Properties predicted by machine learning for known or invented materials

[ML-r2SCAN+rVV10 with HSE06 band edges] Ag(110)/ZnGa₂O₄(110) interface (remark: this method failed a lab check): p-type barrier height = 3.5 eV
[ML-r2SCAN+rVV10 with HSE06 band edges] NbGe₂(0001)/LaCuO₂(011̄2) interface (remark: this method failed a lab check): p-type barrier height = 2.4 eV
[ML-r2SCAN+rVV10 with HSE06 band edges] NbP(001)/BeSe(110) interface (remark: this method failed a lab check): p-type barrier height = 1.8 eV
[ML-r2SCAN+rVV10 with HSE06 band edges] Ta(100)/RbHoS₂(0001) interface, lattice match 2 (remark: this method failed a lab check; 4f levels left out): p-type barrier height = 0.3 eV
[ML-r2SCAN+rVV10 with HSE06 band edges] Fm-3m Th(100) on I-42m Cu2ZnGeSe4(103) (remark: this method failed a lab check): p-type barrier height = 0.7 eV
[ML-r2SCAN+rVV10 with HSE06 band edges] Ta(110)/Cs₂ZrCl₆(111) interface (remark: this method failed a lab check): p-type barrier height = 4.4 eV
[ML-r2SCAN+rVV10 with HSE06 band edges] V(100)/AlN(112̄0) interface (remark: this method failed a lab check): p-type barrier height = 3.4 eV
[ML-r2SCAN+rVV10 with HSE06 band edges] K(110)/PbS(100) interface (remark: this method failed a lab check): p-type barrier height = 1.0 eV